Surrogate-model predictions

[ML-predicted r²SCAN+rVV10] γ-Ni(111) grown on trigonal magnesium chloride (0001) (remark: this method failed a lab check: work of separation): interface separation energy = 0.32 J m-2
[ML-predicted r²SCAN+rVV10] Pm-3m TaIr3(100) on I4/mmm NbPd3(001): interface separation energy = 6.99 J m-2
[ML-predicted r²SCAN+rVV10] Pm-3m MgAu(110) on P63mc ZnO(11-20) (remark: this method failed a lab check: work of separation): interface separation energy = 1.61 J m-2
[ML-predicted r²SCAN+rVV10] body-centered cubic molybdenum(100) grown on cubic Laves phase LuIr2(110): interface separation energy = 5.19 J m-2
[ML-predicted r²SCAN+rVV10] tetragonal Hf3Ge2(110) grown on tetragonal zirconium monosulfide (001): interface separation energy = 1.74 J m-2
[ML-predicted r²SCAN+rVV10] Fm-3m ScSe(100) on Pm-3m LuMg(100): interface separation energy = 1.95 J m-2
[ML-predicted r²SCAN+rVV10] trigonal tantalum hemicarbide (0001) grown on rhombohedral perovskite LaCuO3(11-20): interface separation energy = 5.74 J m-2
[ML-predicted r²SCAN+rVV10] cubic NiMnSb(111) grown on monoclinic copper germanium sulfide (010) (remark: this method failed a lab check: work of separation): interface separation energy = 1.96 J m-2
[ML-predicted r²SCAN+rVV10] CsCl-type TbMg(100) grown on orthorhombic scandium monosilicide (001): interface separation energy = 2.32 J m-2
[ML-predicted r²SCAN+rVV10] P4/mmm TiAl(110) on Pnma CaSnO3(001) (remark: this method failed a lab check: work of separation): interface separation energy = 3.09 J m-2
[ML-predicted r²SCAN+rVV10] body-centered cubic lithium(111) grown on cubic calcium(111): interface separation energy = 0.91 J m-2
[ML-predicted r²SCAN+rVV10] tetragonal yttrium phosphate (110) grown on cubic barium zirconate (100): interface separation energy = 1.1 J m-2
[ML-predicted r²SCAN+rVV10] cubic YZn(110) grown on cubic magnesium ditelluride (110) (remark: this method failed a lab check: work of separation): interface separation energy = 2.1 J m-2
[ML-predicted r²SCAN+rVV10] Pm-3m FeCo(110) on Cmce CoGe2(111): interface separation energy = 3.43 J m-2
[ML-predicted r²SCAN+rVV10] cubic scandium dodecaboride (111) grown on yellow thallium iodide (001) (remark: this method failed a lab check: work of separation): interface separation energy = 0.66 J m-2
[ML-predicted r²SCAN+rVV10] hexagonal niobium nitride (10-10) grown on tetragonal copper gallium diselenide (101) (remark: this method failed a lab check: work of separation): interface separation energy = 0.89 J m-2
[ML-predicted r²SCAN+rVV10] cubic barium magnesium tungstate (100) grown on orthorhombic calcium stannate (010): interface separation energy = 2.69 J m-2
[ML-predicted r²SCAN+rVV10] cubic Cu3Au(110) grown on cubic indium arsenide (110) (remark: this method failed a lab check: work of separation): interface separation energy = 1.5 J m-2
[ML-predicted r²SCAN+rVV10] body-centered cubic radium(110) grown on hexagonal tungsten diselenide (0001) (remark: this method failed a lab check: work of separation): interface separation energy = 0.74 J m-2
[ML-predicted r²SCAN+rVV10] hexagonal BaAg5(10-10) grown on tetragonal dicobalt boride (110): interface separation energy = 2.7 J m-2
[ML-predicted r²SCAN+rVV10] hexagonal tungsten carbide (10-11) grown on hexagonal silicon nitride (10-10) (remark: this method failed a lab check: work of separation): interface separation energy = 4.04 J m-2
[ML-predicted r²SCAN+rVV10] titanium dioxide (100) (P4_2/mnm) grown on monoclinic bismuth oxide (010): interface separation energy = 0.55 J m-2
[ML-predicted r²SCAN+rVV10] cubic LaMg(110) grown on cubic strontium selenide (100) (remark: this method failed a lab check: work of separation): interface separation energy = 0.65 J m-2
[ML-predicted r²SCAN+rVV10] R-3m Bi(01-12) on Pnma SrCaGe(100) (remark: this method failed a lab check: work of separation): interface separation energy = 1.16 J m-2
[ML-predicted r²SCAN+rVV10] copper(001)/O-terminated delafossite-structured PdCoO2(0001) (remark: this method has passed no lab check, and failed one on pairs that react): work of interfacial separation per unit area = 3.43 J m-2
[ML-predicted r²SCAN+rVV10] orthorhombic strontium hafnate (010) grown on cubic sodium bromide (100): interface separation energy = 1.02 J m-2
[ML-predicted r²SCAN+rVV10] hexagonal nickel arsenide (10-10) grown on monoclinic barium bismuthate (111) (remark: this method failed a lab check: work of separation): interface separation energy = 1.44 J m-2
[ML-predicted r²SCAN+rVV10] cubic YMg(100) grown on cubic LaMg(100): interface separation energy = 2.2 J m-2
[ML-predicted r²SCAN+rVV10] bct indium(101) grown on hexagonal magnesium(10-10): interface separation energy = 1.27 J m-2
[ML-predicted r²SCAN+rVV10] cubic ruthenium aluminide (100) grown on tetragonal CsAgO(110) (remark: this method failed a lab check: work of separation): interface separation energy = 1.28 J m-2
[ML-predicted r²SCAN+rVV10] β-Co(110) grown on rhombohedral barium hexafluorosilicate (10-10) (remark: this method failed a lab check: work of separation): interface separation energy = 0.32 J m-2
[ML-predicted r²SCAN+rVV10] C2/m Nb2Se(100) on P63/mmc Co(0001): interface separation energy = 2.92 J m-2